Surrogate-model predictions for real and hypothetical materials (not calculations).

We ran ML-r²SCAN on Hf3Pb on amorphous HfO2 (remark: a learned potential made the glass) and found that its unrelaxed work of separation is 2.46 J/m².
We ran ML-r2SCAN+rVV10 with HSE06 band edges on 1L tin disulfide contacted by aluminum (100) (remark: this method failed a lab check) and found that its electron barrier is 0.71 eV.
When Rb2CsInCl6 [Fm-3m] is calculated with ML-r2SCAN+rVV10, the mean electron mass is 0.54 m_e.
We ran ML-r²SCAN on Co2 Er1 Fe3 [P6/mmm, No. 191] and found that its shear modulus is 65 GPa.